# Predictions of a model fitted to DFT for known or invented materials

Calculations on W₂RhB₂ [Immm, no. 71] with ML-r²SCAN yield a mean sound velocity vm of 3.98 km/s.
With ML-r²SCAN, we obtain for Mn₄Al₇SnAu₂₄ [Fmmm, no. 69] a mean sound velocity vm of 1.59 km/s.
With ML-r²SCAN, we obtain for NdCoC [P42/mmc] a mean sound velocity vm of 3.08 km/s.
Calculations on Ca₂TiGaO₆ [P2₁/c, no. 14] with ML-r²SCAN yield a mean sound velocity vm of 4.55 km/s.